Estimated by a model fitted to DFT

* Hf₃Ge₂(111)/Ta₃B₂(100) junction: ML-predicted r2SCAN+rVV10 interface separation energy 3.82 J/m^2
* Y₂BiO₂(001)/TiRu(110) junction: ML-predicted r2SCAN+rVV10 interface separation energy 2.68 J/m^2
* Ir₃Si(110)/Bi₂TeO₆(010) junction: ML-predicted r2SCAN+rVV10 (remark: this method failed a lab check: work of separation) interface separation energy 2.77 J/m^2
* HfTe₅(021)/ZrTe(101̄1) junction: ML-predicted r2SCAN+rVV10 interface separation energy 1.55 J/m^2